Surrogate-model predictions

crystal, space group, case, method, result
CaF2, Fm-3m, "interstitially diffusing Hf carrying total charge +4, fluorite-type", ML-HSE06, migration barrier 2.81 eV
Si3N4, P63/m, "interstitial Zr diffusion, β-phase, charge +1", ML-HSE06, migration barrier 1.01 eV
GaN, P63mc, "Ta substituting Ga and migrating via a Ga vacancy in charge state -1, wurtzite", ML-estimated HSE06, migration energy 2.73 eV
SiC, F-43m, "diffusing Cl interstitials in charge state +3, 3C", ML-estimated r2SCAN, activation energy for migration 2.36 eV
zinc-blende ZnTe, -, Pd interstitial carrying total charge +1, ML-estimated r2SCAN, hopping barrier for long-range diffusion 0.34 eV
zinc-blende InP, -, K on interstitial sites with charge +1, ML-estimated r2SCAN, migration barrier 1.18 eV
ZrO2, -, "Si on Zr moving with a neighbouring V_Zr carrying total charge -4, tetragonal", ML-predicted HSE06, migration barrier 3.58 eV
InGaAs2, P-4m2, "vacancy-mediated F diffusion, ordered zinc-blende, on As's site, paired with a vacancy of As, charge +3", estimated HSE06, migration enthalpy 2.26 eV
TiO2, -, "Ni_i in the 0 charge state, rutile", estimated r2SCAN, energy barrier for diffusion (excluding formation) 0.51 eV
Ga2O3, C2/m, "arsenic hopping via vacancies, β-phase, on O's site, paired with a vacancy of O, charge +1", ML-predicted r2SCAN, migration energy 2.58 eV
AlN, P63mc, "Fe_Al bound to a nearest-neighbour Al vacancy, q = -1, wurtzite", ML-estimated HSE06, migration barrier 2.98 eV
silicon, -, N_Si-V_Si pair in the -2 charge state, ML-r2SCAN, long-range migration barrier 2.39 eV
Al2O3, -, "Co_i carrying total charge +2, θ-phase", ML-estimated r2SCAN, kinetic barrier to long-range diffusion 0.54 eV
GeO2, P42/mnm, "C_O with a neighbouring V_O in charge state 0, rutile", ML-predicted r2SCAN, energy barrier for diffusion (excluding formation) 2.84 eV
ZnSe, F-43m, "Lu migration by the interstitial mechanism, zinc-blende, charge +3", ML-estimated HSE06, diffusion barrier 1.37 eV
Mo, Im-3m, "S_Mo-V_Mo pair, bcc", surrogate r2SCAN, rate-limiting migration barrier 1.45 eV